Estimates from a network trained on simulations for possibly hypothetical materials (not simulated directly)

We ran ML-HSE06 on Rb₂Ag₂CeO₄ (space group C2/m, No. 12) and found that its estimated E_gap is 3.06 eV. We ran ML-HSE06 on BaBAsO (space group Cmcm, No. 63) and found that its estimated E_gap is 0.91 eV.